Surrogate-model predictions for materials that may not exist:

At the ML-r2SCAN level, NaBa4CuO4(CO3)2 (I-42m) shows a static dielectric constant ε_0 of 13.1.
According to ML-r2SCAN, KMg(CO₃)F (P6̄2m, #189) has a static dielectric constant ε_0 of 6.21.